Learned estimates of DFT results for known or invented materials.

- SbSi3N5 (space group P212121), Ta on Sb's site, in the growth that favours it most: ML-r²SCAN with HSE06 band edges (remark: further charges may be stable) formation energy with Fermi level in mid gap 3.70 eV
- In0.6875Ga0.3125As0.4375P0.5625–InxGa1−xAs (x = 0.6875) heterointerface on InP(001): ML-HSE06 + spin-orbit coupling (remark: this method failed a lab check) electron barrier from the first layer into the second -0.28 eV
- RbSmSe2 (space group R-3m, rhombohedral), V_Se[0] center, under selenium-rich conditions: ML-r²SCAN+rVV10 formation energy 4.98 eV
- Ba24Mo7TeO48 (space group Fm-3m): ML-HSE06 hybrid DFT estimated band gap 3.35 eV
- Mg16Te15Cl (space group I-43m, cubic): ML-DFT (PBEsol) formation energy -0.79 eV/atom
- K solute in Pd at 850 K: ML-r2SCAN meta-GGA free energy of segregation to grain boundaries -0.91 eV
- amorphous Nb59Pd41 oxide: ML-r²SCAN+rVV10 (remark: a learned potential made the glass) density 4.87 g/cm³
- TaV2C (space group C222_1, orthorhombic): ML-r2SCAN meta-GGA shear modulus 119 GPa
- BaBr2O3(PO4)2 (space group R-3c): ML-r2SCAN meta-GGA mean lattice thermal conductivity with one isotope of each element at 300 K by the Boltzmann equation in r2SCAN 1.01 W/(m K)
- amorphous Be0.7Zr0.3O1.3 gate dielectric on Si: ML-r²SCAN with hybrid band edges (remark: a learned potential made the glass; this method failed a lab check) electron barrier 1.81 eV
- In2PaF4H2 (space group C2/m): ML-r²SCAN+rVV10 estimated band gap 0.08 eV
- LiMg10TiPd5 (space group P4/nmm, tetragonal): ML-r2SCAN meta-GGA formation energy -0.44 eV/atom
- Fd-3m ScNi2(111) on P-3m1 La2O2Se(0001): ML-r²SCAN+rVV10 with HSE06 band edges (remark: this method failed a lab check) electron barrier 0.75 eV
- tetragonal Nb4N5(001) on a rhombohedral PdCoO2(01-12) substrate: ML-r²SCAN+rVV10 (remark: this method failed a lab check) work of separation 2.17 J/m²
- La2YGaSe6 (space group Cmc2_1, orthorhombic), temperature: 300: ML-r²SCAN+rVV10 mean lattice thermal conductivity with one isotope of each element at 300 K by the Boltzmann equation in r2SCAN 1.90 W/(m K)
- BeGe2O5 (space group P2_1/c, monoclinic): ML-r2SCAN meta-GGA estimated band gap 3.39 eV